Surrogate-model predictions

wurtzite ZnO, S on O's site next to interstitial Co by estimated HSE06 -> fixed-charge binding energy for S_O(0) + Co_i(+3) → S_O–Co_i(+3) 0.16 eV
bixbyite In2O3, S on the O sublattice with substitutional Zn on the In site as its nearest neighbour by ML-HSE06 -> binding energy (positive if they attract) (Fermi level at mid-gap) 1.95 eV